Surrogate-model predictions

We ran ML-r2SCAN+rVV10 on yttrium diboride (11-20)/niobium diantimonide (001) and found that its work of separation is 2.8 J/m2.